| Compound | Symmetry | Functional | Surface energy [J/m2] |
|---|---|---|---|
| Ca₈Ge₇PO₂₄(012) slab | P1̄ | ML-DFT-r2SCAN | 1.13 |